## h-BN monolayer/antimony(01-12) interface
ML-r2SCAN+rVV10 with HSE06 band edges results
remark: this method failed a lab check
Schottky barrier to the conduction band: 3.00 eV

## platinum ditelluride monolayer/osmium(10-10) interface
ML-r2SCAN+rVV10 with HSE06 band edges results
remark: this method failed a lab check
Schottky barrier to the conduction band: 1.11 eV